Predictions of a model fitted to DFT for real and hypothetical materials (not calculations):

formula & symmetry & system & functional & lattice thermal conductivity including grain-boundary scattering (100 nm grains) [W m⁻¹ K⁻¹] \\
\hline
monoclinic Cd1 S4 Sb2 & C2/m & absolute temperature 300 K & ML-r²SCAN+rVV10 & 1.39 \\
monoclinic Ga1 O4 V2 & Cm & absolute temperature 300 K & ML-r2SCAN & 9.1 \\
monoclinic Cl16 K1 Mo1 O4 Tl3 W3 & Cc & absolute temperature 300 K & ML-r2SCAN & 0.340 \\
trigonal C3 Cs1 Se2 & P$\bar{3}$m1 & absolute temperature 300 K & ML-r²SCAN+rVV10 & 0.91 \\
orthorhombic Ra1 Se4 Tm2 & Pnma & absolute temperature 300 K & ML-r²SCAN+rVV10 & 1.71 \\
orthorhombic Na$_4$Cr$_2$O$_8$·3H$_2$O & Fdd2 & absolute temperature 300 K & ML-r2SCAN & 1.09 \\
monoclinic digallium trisulfide & Cc & absolute temperature 300 K & ML-r²SCAN+rVV10 & 4.34 \\
orthorhombic Bi1 La1 O6 Sc2 & Pmc2$_1$ & absolute temperature 300 K & ML-r2SCAN & 1.68 \\